Approximate values from a learned model for real and hypothetical materials (not first-principles results):

With ML-DFT (r2SCAN), we obtain for a stack with a mixed oxide of gallium (50%) and germanium (50%) between amorphous SiO2 and amorphous HfO2 (remark: a learned potential made the glass; this method failed a lab check; the HfO2 is largely crystalline) a threshold shift of 0.069 V.
Calculations on HfCuBi (space group P-62m, hexagonal) with ML-DFT (r2SCAN) yield a shear modulus of 30.4 GPa.
With ML-DFT-PBEsol, we obtain for CsRbSc6Zr4N12 (space group P2/m, monoclinic) a bulk modulus of 158 GPa.
Calculations on Li2CaGeO4 (space group I-42m) with ML-DFT (r2SCAN) yield a shear modulus of 51 GPa.
Calculations on Al3Ir on amorphous ZrO2 with 7 O/nm² between them with ML-DFT (r2SCAN) (remark: a learned potential made the glass) yield a unrelaxed work of separation of 3.32 J/m².
Calculations on CdS (0001) with a ZrMo2 overlayer with ML-r2SCAN with HSE06 band edges (remark: this method failed a lab check) yield an electron barrier of -0.27 eV.
With ML-DFT (r2SCAN), we obtain for ZnO (000-1) with an IrSi overlayer an interface energy of 0.39 J/m².
Calculations on MgSiO3 (space group P2_1/c, monoclinic) with ML-DFT (r2SCAN) yield a shear modulus of 76 GPa.
With ML-DFT-PBEsol, we obtain for the (101) facet of Ta3Fe2 (space group I4/mmm, tetragonal) a work function of 4.04 eV.
Calculations on K2BaB2Pb3F16 (space group Pc, monoclinic) with ML-DFT (r2SCAN) (remark: without LO-TO splitting) yield a top optical phonon of 986 cm⁻¹.
With ML-r2SCAN with HSE06 band edges, we obtain for β-Ga2O3 (100) with a CoAl overlayer (remark: this method failed a lab check) an electron barrier of 0.02 eV.
Calculations on Os (0001) on a BaWO4 (001) substrate with ML-r2SCAN+rVV10 with HSE06 band edges yield an electron barrier of 2.21 eV.
Calculations on Ra2Nd2O5 (space group Cmcm, orthorhombic) with ML-hybrid DFT (HSE06) (remark: 4f levels left out) yield a predicted band gap of 4.16 eV.
Calculations on ZnTe (110) with a ScCu overlayer with ML-r2SCAN with HSE06 band edges (remark: this method failed a lab check) yield an electron barrier of 0.71 eV.
Calculations on a Se atom occupying a Sb lattice site in RbSb2 (space group C2/m, monoclinic) with ML-hybrid DFT (HSE06) (remark: further charges may be stable) yield a transition level above valence band (0/-1) of 0.38 eV.
Calculations on the (100) facet of Na3Al2As7I3 (space group Fdd2, orthorhombic) with ML-r2SCAN+rVV10 yield a surface energy of 0.28 J/m².